* HfSiO4 (#88), Al replacing Hf: ML-DD-RSH-CAM (remark: further charges may be stable) (+/0) donor level below the conduction band 6.6 eV
* Y2ZnAg2S5 (#8), Y-on-Zn antisite defect: ML-r2SCAN with HSE06 band edges (remark: further charges may be stable) (+/0) donor level below the conduction band 0.0 eV
* Al2CuAgTe4 (#82), Mn replacing Cu: ML-r2SCAN+rVV10 with HSE06 band edges (remark: further charges may be stable) (+/0) donor level below the conduction band 0.3 eV
* MgB2C2 (#64), P replacing C: ML-r2SCAN with HSE06 band edges (remark: further charges may be stable) (+/0) donor level below the conduction band 0.1 eV
* Ga2MgSe2S2 (#166), Sn replacing Se: ML-DD-RSH-CAM (remark: further charges may be stable) (+/0) donor level below the conduction band 1.5 eV
* ZnSrO2 (#62), Sc replacing Sr: ML-r2SCAN with HSE06 band edges (remark: further charges may be stable) (+/0) donor level below the conduction band 0.1 eV
* ordered Zr0.5Ti0.5O2 (#13), Al replacing Ti: ML-HSE06 (remark: further charges may be stable) (+/0) donor level below the conduction band 4.0 eV
* AlHgAsSe (#160), Tm replacing Hg: ML-HSE06 (remark: further charges may be stable; 4f levels left out) (+/0) donor level below the conduction band 0.0 eV
* Al2Sr3P4 (#15), Se replacing Al: ML-DD-RSH-CAM (remark: further charges may be stable) (+/0) donor level below the conduction band 1.3 eV
* Ti3Y6TeO18 (#1), Y vacancy defect: ML-HSE06 (remark: further charges may be stable) (+/0) donor level below the conduction band 3.3 eV
* Ga5Lu3O12 garnet, Mn replacing Ga: ML-r2SCAN with HSE06 band edges (remark: further charges may be stable) (+/0) donor level below the conduction band 2.9 eV
* Zn2MgS3 (#36), Zn-on-S antisite defect: ML-DD-RSH-CAM (remark: further charges may be stable) (+/0) donor level below the conduction band 1.8 eV
* BeS (#216), In replacing Be: ML-r2SCAN with HSE06 band edges (remark: further charges may be stable) (+/0) donor level below the conduction band 0.4 eV
* InCd2AgSe4 (#121), Zn replacing In: ML-r2SCAN+rVV10 with HSE06 band edges (remark: further charges may be stable) (+/0) donor level below the conduction band 1.3 eV
* CdSnAsP (I212121), Fe on Sn's site: ML-HSE06 (remark: further charges may be stable) (+/0) donor level below the conduction band 0.7 eV
* RhSbSe (#198), Br replacing Se: ML-HSE06 (remark: further charges may be stable) (+/0) donor level below the conduction band 0.0 eV
* CdMgGe2P4 (#82), In replacing Cd: ML-r2SCAN with HSE06 band edges (remark: further charges may be stable) (+/0) donor level below the conduction band 0.0 eV
* Zn2GeSiAs4 (#82), Ge-on-Zn antisite defect: ML-HSE06 (remark: further charges may be stable) (+/0) donor level below the conduction band 0.4 eV
* Ba2PaBi3 (C2/m), Ba vacancy: ML-r2SCAN with HSE06 band edges (remark: further charges may be stable) (+/0) donor level below the conduction band 0.7 eV
* MgSiAsSb (I212121), As vacancy: ML-DD-RSH-CAM (remark: further charges may be stable) (+/0) donor level below the conduction band 1.0 eV
* Cd3SrO4 (Pmn21), In on Cd's site: ML-r2SCAN with HSE06 band edges (remark: further charges may be stable) (+/0) donor level below the conduction band 0.0 eV
* MoTe2 (P63/mmc), Re on Mo's site: ML-r2SCAN+rVV10 with HSE06 band edges (remark: further charges may be stable) (+/0) donor level below the conduction band 0.3 eV
* InGeO3 (#162), Cl replacing O: ML-HSE06 (remark: further charges may be stable) (+/0) donor level below the conduction band 0.1 eV
* Cu2WO4 (P-1), F on O's site: ML-r2SCAN with HSE06 band edges (remark: further charges may be stable) (+/0) donor level below the conduction band 1.0 eV
* SnSr5Se6 (#12), Sm replacing Sr: ML-r2SCAN+rVV10 with HSE06 band edges (remark: further charges may be stable; 4f levels left out) (+/0) donor level below the conduction band 0.2 eV
* Ag3RbS2 (#12), Ni replacing Ag: ML-HSE06 (remark: further charges may be stable) (+/0) donor level below the conduction band 0.6 eV
* Zr2Y2O7 (#14), N replacing O: ML-r2SCAN with HSE06 band edges (remark: further charges may be stable) (+/0) donor level below the conduction band 3.9 eV
* GaIn8Al7Sb16 (#93), Sb-on-In antisite defect: ML-r2SCAN+rVV10 with HSE06 band edges (remark: further charges may be stable) (+/0) donor level below the conduction band 0.4 eV
* Ca3B2S6 (#15), S vacancy defect: ML-HSE06 (remark: further charges may be stable) (+/0) donor level below the conduction band 1.3 eV
* ErMoO4Br (C2/m), interstitial O: ML-r2SCAN with HSE06 band edges (remark: further charges may be stable; 4f levels left out) (+/0) donor level below the conduction band 2.4 eV
* GaAlK4Te7S (#216), Sb replacing Te: ML-HSE06 (remark: further charges may be stable) (+/0) donor level below the conduction band 1.2 eV
* ZnAg4Si2Se7 (#9), Si vacancy defect: ML-r2SCAN with HSE06 band edges (remark: further charges may be stable) (+/0) donor level below the conduction band 1.6 eV